# Learned estimates of DFT results for real and hypothetical materials (not simulated directly)

With ML-r2SCAN+rVV10, we obtain for ordered HgTe₀.₈Se₀.₂ (R3m) an elastic stiffness constant C12 of 37 GPa.
With ML-HSE06, we obtain for As on the Se site in Cu₂SiSe₃ (Cc) (remark: further charges may be stable) a (0/-1) CTL below the CBM of 1.2 eV.
With ML-r²SCAN, we obtain for V₁₂ZnAl₃ (Pmmm) an imaginary permittivity ε″ at 633 nm of 28.
With ML-r²SCAN, we obtain for Sr₂CoTeO₆ (C2/m) an electron polaron effective mass of 0.6 m0.
Calculations on Zn₆Co₃RhO₁₂ (P1̄) with ML-r2SCAN+U yield an elastic stiffness constant C11 of 275 GPa.
Calculations on BiFePuO₆ (Pnnm) with ML-r2SCAN+U yield an effective electron mass in the c direction of 5 m0.
Calculations on LaNb₂Ir₂ (I4/mmm) with ML-r²SCAN yield a lowest principal unscreened plasma frequency of 3.9 eV.
Calculations on a H interstitial in Y₂(SO₄)(TeO₃)₂ (C2/c) (at the defect's most favorable μ limit) with ML-r2SCAN with HSE06 band edges (remark: further charges may be stable) yield a formation energy at the VBM for charge state +1 of -1.9 eV.
With ML-r2SCAN+SOC, we obtain for Li2La2ZrS6 (C2/m) a SOC-induced valence-band spin splitting of 0.0 meV.
Calculations on Ti₃Zn (I4/mmm) with ML-r²SCAN yield an interband contribution to ε2 at 1 eV of 42.
With ML-r2SCAN+U, we obtain for Co2IrO4 (C2/m) a shear wave velocity of 2.6 km s⁻¹.
Calculations on Sr3CdSe4 (P-43m) with ML-HSE06 yield a predicted minimum direct energy gap of 2.8 eV.
Calculations on Rh₃IrPt₄ (I4/mmm) with ML-r²SCAN yield an elastic stiffness constant C66 of 151 GPa.
With ML-r²SCAN, we obtain for Li₁₀Cr₃Fe₆Pt₃N₅ (Pmn2₁) a lowest principal unscreened plasma frequency of 0.6 eV.
Calculations on a film of orthorhombic InGaN₂(100) [wurtzite (11-20)] on tetragonal Cu₂ZnSnSe₄(001) with ML-r2SCAN+rVV10 with HSE06 band edges yield a CBM of InGaN₂ relative to Cu₂ZnSnSe₄ of 0.3 eV.
Calculations on La₂AgSn₃Be₄ (P4̄m2) with ML-r²SCAN yield a spectral reflectance R(λ) at 550 nm of 50 %.